Estimated by a model fitted to DFT

1. SiC (F-43m), interstitial P atoms in the +2 charge state, 3C: surrogate HSE06 migration barrier 2.11 eV
2. CdTe (F-43m), Zr migration by the interstitial mechanism, zinc-blende, charge +4: surrogate r2SCAN long-range migration barrier 1.48 eV
3. HfZrO4, interstitial Mn atom carrying total charge +1, ordered ferroelectric: ML-HSE06 rate-limiting migration barrier 2.08 eV
4. HfO2 (P21/c), Mg migration by the interstitial mechanism, monoclinic, charge 0: estimated HSE06 long-range migration barrier 2.31 eV
5. SnO2 (P42/mnm), vacancy-mediated As_Sn (V_Sn partner) carrying total charge -3, rutile: surrogate r2SCAN migration barrier 2.8 eV
6. YOF, +5 state of Ta atom at an interstitial site, rhombohedral: estimated HSE06 migration energy 2.54 eV
7. BN, Ge on interstitial sites with charge 0, zinc-blende: ML-predicted r2SCAN hopping barrier for long-range diffusion 1.63 eV